Surrogate-model predictions for real and hypothetical materials (not first-principles results)

Compound	Space group	Theory	Index of refraction along c at a wavelength of 589 nm
Fr4Cs2Rb3Sb3	P63/mmc	ML-r²SCAN+rVV10 shifted to the HSE06 gap	2.89
Na2Sn2Se3	P21/c	ML-r²SCAN shifted to the HSE06 gap	3.41
ScMnMgO4	Cm	ML-r²SCAN shifted to the HSE06 gap	2.01
ScLi5S4	Immm	ML-r²SCAN shifted to the HSE06 gap	2.24
Na2LiInN2	Ibam	ML-r²SCAN shifted to the HSE06 gap	2.49
Re2ZnO8	P-3m1	ML-r²SCAN+rVV10 shifted to the HSE06 gap	2.01
SnY3S6	R-3	ML-r²SCAN shifted to the HSE06 gap	2.69
AlTe	C2221	ML-r²SCAN+rVV10 shifted to the HSE06 gap	2.98
KGdTe2O8	P-3m1	ML-r²SCAN shifted to the HSE06 gap	1.72
Be2HgNa2F8	R-3m	ML-r²SCAN+rVV10 shifted to the HSE06 gap	1.49
Al3Na3Ra2F18	I4mm	ML-r²SCAN shifted to the HSE06 gap	1.47
OsCa4H6	R-3c	ML-r²SCAN shifted to the HSE06 gap + SOC	2.65
AlCsF4	I41/a	ML-r²SCAN shifted to the HSE06 gap	1.40
Ti2Hf3Ca5O15	Cmm2	ML-r²SCAN shifted to the HSE06 gap	2.06
NaCl	Cmcm	ML-r²SCAN+rVV10 shifted to the HSE06 gap	1.60
Ti15AlGdGe15O48	R3	ML-r²SCAN+U shifted to the HSE06 gap	2.29